Estimates, from a fitted model

Columns: ML-estimated average atomic volume [Å³]; ML-estimated Debye temperature [K]; ML-estimated compression modulus [GPa]
ZrPb3 [P4/mmm, tetragonal], 25.7 140 65
Be3Te2ICl, 24.9 220 29
EuIrF7, 13.97 220 34
MgTi3H8Br2O10, 11.89 370 38
Rb2H6TeSO10, 12.56 270 27
CuZrSb2, 21.0 270 90
Ca2V2Sb2OF2, 17.51 290 71
Mn2O4Rb3, 18.27 250 45